Estimated by a model fitted to DFT

{"formula": "La2O3", "sg": "P-3m1", "case": "Cl migration by the vacancy mechanism, hexagonal, on O's site, paired with a vacancy of O, charge +1", "xc": "ML-HSE06", "migration barrier [eV]": 2.63}
{"formula": "lithium tantalate", "sg": "R3c", "case": "diffusion of interstitial Si, rhombohedral, charge state 0", "xc": "estimated r2SCAN", "migration barrier [eV]": 0.96}
{"formula": "BN", "sg": "P63/mmc", "case": "Br migration by the interstitial mechanism, hexagonal, charge +3", "xc": "ML-estimated HSE06", "migration barrier [eV]": 0.64}
{"formula": "aluminum oxide", "sg": "C2/m", "case": "diffusion of the Na(Al)-V(Al) complex, θ-phase, charge state -5", "xc": "surrogate r2SCAN", "migration barrier [eV]": 2.69}
{"formula": "BAs", "sg": "F-43m", "case": "Cu migration by the interstitial mechanism, zinc-blende, charge -1", "xc": "estimated HSE06", "migration barrier [eV]": 1.13}
{"formula": "silicon dioxide", "sg": "P3221", "case": "diffusion of interstitial Sb, α-quartz, charge state 0", "xc": "ML-r2SCAN", "migration barrier [eV]": 0.54}
{"formula": "zirconium dioxide", "sg": "P42/nmc", "case": "diffusion of interstitial C, tetragonal, charge state +4", "xc": "ML-estimated r2SCAN", "migration barrier [eV]": 1.55}
{"formula": "scandia", "sg": "Ia-3", "case": "diffusion of the Li(Sc)-V(Sc) complex, bixbyite, charge state -5", "xc": "ML-predicted r2SCAN", "migration barrier [eV]": 1.93}
{"formula": "LAO", "sg": "R-3c", "case": "diffusion of interstitial Bi, rhombohedral, charge state +5", "xc": "ML-r2SCAN", "migration barrier [eV]": 2.79}
{"formula": "zirconium orthosilicate", "sg": "I41/amd", "case": "diffusion of interstitial Cu, zircon-type, charge state 0", "xc": "estimated r2SCAN", "migration barrier [eV]": 0.15}
{"formula": "SiC", "sg": "P63mc", "case": "Sr migration by the vacancy mechanism, 4H, on Si's site, paired with a vacancy of Si, charge 0", "xc": "surrogate r2SCAN", "migration barrier [eV]": 4.65}
{"formula": "carbon", "sg": "Fd-3m", "case": "diffusion of the Fe(C)-V(C) complex, diamond-cubic, charge state 0", "xc": "surrogate HSE06", "migration barrier [eV]": 7.97}